These calculated values have been blurred a little, so none is exact

* GeO2 in P3121, Be migration by the interstitial mechanism, α-quartz, charge +2: approximate r²SCAN barrier to migration in the [0 0 1] direction 0.34 eV
* zinc-blende indium monophosphide, vacancy-mediated S diffusion on the P sublattice, doubly positive: approximate r²SCAN (remark: The guest and the vacancy have formal charges of one sign, so they may repel, and be kept together only by the definition) 3D migration barrier 2.82 eV
* Y3Al5O12 in Ia-3d, N migration by the vacancy mechanism, garnet, on O's site, paired with a vacancy of O, charge -1: approximate r²SCAN (remark: At the highest saddle the closed shell isn't the lowest electronic state) barrier to migration in the [1 -1 -1] direction 3.52 eV
* rutile tin(IV) oxide, diffusion of interstitial vanadium, net charge +4, unpaired electrons: 1: approximate r²SCAN barrier to migration in the [0 0 1] direction 1.22 eV